A machine-learned model estimated all of the following values to approximate the stated functional; they are not calculations or measurements. Some random noise has been added.

We report the ML-estimated r2SCAN bulk-to-interface transfer energy (dopant energy at the best interface site minus that in the semiconductor) for carbon substituting for Ge at the buried interface of TiNiGa-covered Ge(110) (remark: an idealized interface) as -2.9 eV.
As for a single ruthenium interstitial placed at the Pt (fcc)-on-Ge(001) interface (remark: an idealized interface), the segregation energy (negative when the best interface site is more stable than a site inside the semiconductor) with ML-estimated r2SCAN comes out at -2.1 eV.
Going by ML-estimated r2SCAN, the dopant segregation energy (positive if the dopant prefers the semiconductor interior to every interface site) for Er3Si5 on Ge(001) with bismuth on a host lattice site at the interface (remark: an idealized interface) should be about -1.7 eV.
The ML-estimated r2SCAN data give the solute segregation energy (energy with the dopant at its preferred interface site less that with it in the semiconductor) for the Al_i defect at the junction of Mo (bcc) and Si(111) (remark: an idealized interface) as -2.8 eV.
Result for a substitutional carbon atom at the Si(111) face beneath a layer of Y5Ge3 (remark: an idealized interface), ML-estimated r2SCAN level, segregation energy (best interface site versus semiconductor bulk, negative values favour pile-up): -1.7 eV.
With ML-estimated r2SCAN, the solute segregation energy (energy with the dopant at its preferred interface site less that with it in the semiconductor) for TiAl on Si(111) with an extra zinc atom between lattice sites at the interface (remark: an idealized interface) is about -2.1 eV.
The ML-estimated r2SCAN data give the segregation energy (energy change on moving the dopant from inside the semiconductor to its most stable interface site) for a substitutional indium atom in the interfacial region of TiSi/SiGe(001) (remark: an idealized interface) as -1.0 eV.
